Estimates, from a fitted model

Columns: ML-estimated melting point [kelvin]; ML-estimated Young modulus [GPa]; ML-estimated polycrystalline shear modulus [GPa]; ML-estimated energy of formation [eV atom⁻¹]
Si$_{5}$B$_{3}$ | 1400 260 108 -0.03
KTbSeO | 1700 79 31.5 -2.59
Rb$_{3}$EuF$_{6}$ [Fm$\bar{3}$m, No. 225] | 1200 39 14.7 -3.41
Rh$_{3}$Sr$_{2}$S$_{2}$ | 1600 110 40.5 -1.10
SiTi$_{2}$ | 2400 250 99 -0.72
Er$_{26}$Co$_{8}$In$_{9}$ | 1200 90 33.4 -0.44
La$_{5}$Sn$_{3}$ | 1900 70 27.2 -0.79
Tl$_{2}$S$_{3}$ | 660 26 10.0 -0.24